| compound | space group | case | method | energy of formation [eV] |
|---|---|---|---|---|
| Lu₂Ti₂Se₇ | Fd3̄m | neutral selenium vacancy defect, Se-rich | ML-r²SCAN | 1.59 |
| ordered BaLaHf₀.₅Ti₀.₅AlO₆ | P1̄ | neutral oxygen vacancy defect, O-rich | ML-HSE | 6.07 |
| Cs₂Sn(NH₂)₆ | P3̄ | neutral tin vacancy defect, Sn-rich | ML-r2SCAN+rVV10 | 4.85 |
| Ga₇C₃N₃ | P6₃mc | neutral carbon vacancy defect, C-rich | ML-r²SCAN | 0.01 |